Approximate values from a learned model

hexagonal Pt (P63/mmc, #194), isolated Mn solute atom
functional: ML-DFT-r2SCAN
solution energy E_sol (elemental solute reference): -2.1 eV